Estimated by a model fitted to DFT

bulk 2H-WS2, Li interstitial and O on the S sublattice side by side
functional: estimated HSE06
binding energy evaluated at mid-gap: 0.06 eV

cubic Y2O3 [Ia-3], first-neighbour pair formed by an empty Y lattice site and the K_Y substitutional defect
functional: ML-predicted HSE06
E_B (neutral): 1.97 eV

wurtzite BeO, S on O's site next to interstitial Ni
functional: ML-estimated HSE06
remark: shallow levels aren't counted
+1/0 charge-state transition energy above the VBM: 4.8 eV

β-Ga2O3, Nb_Ga + V_Ga complex in the -1 charge state
functional: ML-estimated r2SCAN
migration energy: 2.59 eV

GeO2, interstitially diffusing N in charge state +2, rutile
functional: surrogate HSE06
activation energy for migration: 1.38 eV

wurtzite AlN [P63mc], 1NN complex of C at a site normally held by N with a single I atom replacing N
functional: surrogate HSE06
remark: shallow levels aren't counted
transition level above valence band (+3/+2): 0.05 eV

tetragonal SrTiO3, Al substituting for Sr next to a C interstitial
functional: ML-HSE06
equilibrium binding energy at the conduction band's bottom: 1.25 eV

monoclinic ZrO2, Te occupying one O site in the first coordination shell of the V_Zr defect
functional: ML-estimated HSE06
binding energy evaluated at mid-gap: 3.69 eV

monoclinic HfO2 [P21/c], nearest-neighbour configuration of the Nb_Hf substitutional defect and an interstitial Co atom
functional: ML-HSE06
binding energy of the -1 complex: 0.41 eV

alpha-quartz SiO2 [P3221], Sn_Si-K_i pair
functional: ML-HSE06
energy lowering upon pairing, Sn_Si(0) + K_i(-1) → Sn_Si–K_i(-1): 3.42 eV

In0.5Ga0.5As, with In and Ga in alternate (001) planes (the real alloy is mostly random), B on interstitial sites with charge -1
functional: estimated r2SCAN
migration barrier: 0.97 eV

zircon-type ZrSiO4, complex of B substituting for Zr and Ge substituting for Zr at nearest-neighbour separation
functional: estimated HSE06
complex binding energy, B_Zr(-1) + Ge_Zr(-2) → B_Zr–Ge_Zr(-3): 0.09 eV

zinc-blende GaAs, F atom occupying an As site paired with Sc in place of one Ga atom
functional: estimated HSE06
defect-pair binding energy for F_As(-2) + Sc_Ga(0) → F_As–Sc_Ga(-2): 0.99 eV

diamond cubic Si, nearest-neighbor pair of a lithium atom at an interstitial site and silver in place of one silicon atom
functional: ML-estimated HSE06
remark: shallow levels aren't counted
ε(+1/0) referenced to the valence band edge: 0.36 eV

sinoite (Si2N2O), F_O substitutional defect directly beside the Ca-on-Si substitution
functional: surrogate HSE06
energy released by the reaction Ca_Si(+1) + F_O(+1) → Ca_Si–F_O(+2): 1.12 eV

LaAlO3 [R-3c], interstitial Mn diffusion, rhombohedral, charge +3
functional: surrogate r2SCAN
diffusion barrier: 1.45 eV

zinc-blende GaSb [F-43m], Ga monovacancy next to a single O atom replacing Sb
functional: estimated HSE06
remark: shallow levels aren't counted
energy of the -1/-2 transition above the valence band top: 0.22 eV

wurtzite ZnO [P63mc], interstitial Li atom next to a single Sn atom replacing Zn
functional: ML-HSE06
remark: shallow levels aren't counted
transition level below conduction band (+3/+1): 0.61 eV

4H-SiC, interstitial Fe beside N on the Si site
functional: ML-HSE06
binding energy of the -1 complex: 1.73 eV

hafnon, HfSiO4, 1NN complex of a single Mg atom replacing Si with the P_Si substitutional defect
functional: estimated HSE06
remark: shallow levels aren't counted
ε(-1/-3) referenced to the valence band edge: 6.24 eV

zinc-blende ZnS [F-43m], phosphorus substituting for zinc beside nitrogen in place of one sulfur atom
functional: ML-estimated HSE06
charge-conserving binding energy for N_S(-1) + P_Zn(-1) → N_S–P_Zn(-2): -0.02 eV

ZnTe, S on the Te site paired with a Te vacancy in the +2 charge state, zinc-blende
functional: ML-estimated r2SCAN
long-range migration barrier: 1.41 eV

anatase TiO2 [I41/amd], Ti vacancy paired with a Cr_i interstitial
functional: estimated HSE06
association energy for v_Ti(-4) + Cr_i(+2) → v_Ti–Cr_i(-2): 2.28 eV

hexagonal La2O3, complex of the Ge-on-La substitution and a single Cr interstitial at nearest-neighbour separation
functional: surrogate HSE06
binding energy (positive if they attract) (Ge_La(-1) + Cr_i(+1) → Ge_La–Cr_i(0)): 1.23 eV

ZnSe, interstitial Te atoms [+1], zinc-blende
functional: surrogate r2SCAN
kinetic barrier to long-range diffusion: 0.82 eV

theta-Al2O3, Se_O substitutional defect and an interstitial H atom on neighbouring sites
functional: ML-predicted HSE06
Fermi-level-dependent binding energy at the conduction band's bottom: 0.2 eV

wurtzite GaN, La at a Ga site paired with a V_N vacancy
functional: ML-HSE06
binding energy for La_Ga(0) + v_N(-1) → La_Ga–v_N(-1): 1.39 eV

bixbyite Sc2O3, one Fe atom in an interstitial position and the As-on-O substitution on neighbouring sites
functional: ML-HSE06
remark: shallow levels aren't counted
+1/0 level relative to the VBM: 3.14 eV

zinc-blende GaP, nearest-neighbor pair of an extra, interstitial chlorine atom and substitutional phosphorus on the gallium sublattice
functional: ML-estimated HSE06
remark: shallow levels aren't counted
transition level above valence band (+1/0): 1.49 eV

bixbyite In2O3, interstitial W in charge state +2
functional: ML-estimated r2SCAN
long-range migration barrier: 1.85 eV

C [Fd-3m], nearest-neighbor pair of a vacancy on the C site and Cd at a C site
functional: surrogate HSE06
binding energy associated with Cd_C(-1) + v_C(0) → Cd_C–v_C(-1): 9.22 eV

zinc-blende AlAs, +2 state of the interstitial Pd atom
functional: surrogate r2SCAN
kinetic barrier to long-range diffusion: 0.83 eV